Calculated results with some random noise added

We ran approximate DFT-HSE06 on the Ti_{Al}–F_{O} pair in α-aluminum(III) oxide [R-3c, No. 167] and found that its transition level above valence band (0/-2) is 6.72 eV.